CdSe (P63mc), N_Se defect / ML-HSE06 (remark: further charges may be stable) / trap level Et − Ev (0/-) 0.19 eV
melt-quenched amorphous La0.54Si0.38Y0.08Ox / ML-r2SCAN+rVV10 (remark: a learned potential made the glass) / per-atom formation energy -3.53 eV per atom